Q: What does ML-HSE06+SOC give for an AlAs0.4375Sb0.5625/InP heterostructure, (001) orientation, at the in-plane lattice constant of GaSb?
A: The estimated band gap E_g of InP is 0.88 eV.

Task: estimate the ML-HSE06+SOC result for Ge/Al0.8125Ga0.1875As0.125P0.875 on In0.1875Al0.8125P(001).
Answer: estimated band gap E_g of Al0.8125Ga0.1875As0.125P0.875 2.02 eV

Task: estimate the ML-HSE06+SOC result for a GaP0.1875Sb0.8125/Al0.125Ga0.875Sb heterostructure, (001) orientation, at the in-plane lattice constant of InP.
Answer: estimated band gap E_g of Al0.125Ga0.875Sb 0.73 eV

Task: estimate the ML-HSE06+SOC result for GaSb/Al0.875Ga0.125As on MgS0.5Se0.5(001).
Answer: estimated band gap E_g of Al0.875Ga0.125As 1.79 eV

Q: What does ML-HSE06+SOC give for an In0.5625Ga0.4375Sb/Al0.625Ga0.375As0.375Sb0.625 heterostructure, (001) orientation, at the in-plane lattice constant of InAs?
A: The estimated band gap E_g of Al0.625Ga0.375As0.375Sb0.625 is 1.22 eV.

Q: What does ML-HSE06+SOC give for an In0.3125Ga0.6875Sb/In0.5Al0.5Sb heterostructure, (001) orientation, at the in-plane lattice constant of InP?
A: The estimated band gap E_g of In0.5Al0.5Sb is 0.73 eV.

Q: What does ML-HSE06+SOC give for a ZnS0.875Te0.125/GaAs0.4375P0.5625 heterostructure, (001) orientation, at the in-plane lattice constant of GaAs?
A: The estimated band gap E_g of GaAs0.4375P0.5625 is 1.77 eV.

Q: What does ML-HSE06+SOC give for an In0.8125Ga0.1875As0.6875P0.3125/AlAs0.5625Sb0.4375 heterostructure, (001) orientation, at the in-plane lattice constant of GaAs?
A: The estimated band gap E_g of AlAs0.5625Sb0.4375 is 1.19 eV.

Q: What does ML-HSE06+SOC give for a Zn0.4375Cd0.5625Se0.625Te0.375/Hg0.375Cd0.625S0.6875Te0.3125 heterostructure, (110) orientation, at the in-plane lattice constant of GaSb?
A: The estimated band gap E_g of Hg0.375Cd0.625S0.6875Te0.3125 is 0.78 eV.

Q: What does ML-HSE06+SOC give for AlAs/Al0.125Ga0.875As0.3125Sb0.6875 on GaAs(001)?
A: The estimated band gap E_g of Al0.125Ga0.875As0.3125Sb0.6875 is 0.77 eV.

Q: What does ML-HSE06+SOC give for AlAs0.25Sb0.75/InAs on GaSb(001)?
A: The estimated band gap E_g of InAs is 0.257 eV.

Q: What does ML-HSE06+SOC give for a Hg0.5Cd0.5S/In0.625Ga0.375As heterostructure, (001) orientation, at the in-plane lattice constant of In0.25Ga0.75As?
A: The estimated band gap E_g of In0.625Ga0.375As is 0.575 eV.

Q: What does ML-HSE06+SOC give for a Ge/Al0.625Ga0.375As0.5625P0.4375 heterostructure, (001) orientation, at the in-plane lattice constant of AlAs?
A: The estimated band gap E_g of Al0.625Ga0.375As0.5625P0.4375 is 1.85 eV.

Task: estimate the ML-HSE06+SOC result for an InAs0.3125P0.6875/In0.1875Al0.8125As0.125Sb0.875 heterostructure, (001) orientation, at the in-plane lattice constant of InP.
Answer: estimated band gap E_g of In0.1875Al0.8125As0.125Sb0.875 1.01 eV

Q: What does ML-HSE06+SOC give for an InAs/Al0.0625Ga0.9375As0.4375Sb0.5625 heterostructure, (001) orientation, at the in-plane lattice constant of InP?
A: The estimated band gap E_g of Al0.0625Ga0.9375As0.4375Sb0.5625 is 0.77 eV.

Q: What does ML-HSE06+SOC give for an Al0.1875Ga0.8125As0.25P0.75/Al0.1875Ga0.8125As0.75Sb0.25 heterostructure, (001) orientation, at the in-plane lattice constant of Al0.8125Ga0.1875P?
A: The estimated band gap E_g of Al0.1875Ga0.8125As0.75Sb0.25 is 1.02 eV.